Surrogate-model predictions for known or invented materials (not calculations)

| formula | functional | remark | electron barrier height [eV] |
|---|---|---|---|
| W5Si3/Si(110) Schottky junction, with Al segregated at the interface | ML-r²SCAN with HSE06 band edges | this method failed a lab check | 0.5 |